Machine-learning estimates, not calculations

- monoclinic HfO2 [P21/c], Li on Hf's site next to Si on Hf's site: surrogate HSE06 defect-pair binding energy for Li_Hf(0) + Si_Hf(0) → Li_Hf–Si_Hf(0) 1.25 eV
- wurtzite GaN, C on Ga's site next to Te on N's site: ML-predicted HSE06 energy lowering upon pairing, C_Ga(+1) + Te_N(+1) → C_Ga–Te_N(+2) 1.06 eV
- wurtzite ZnO, carbon on the oxygen site next to germanium on the zinc site: ML-HSE06 binding energy evaluated at mid-gap 1.33 eV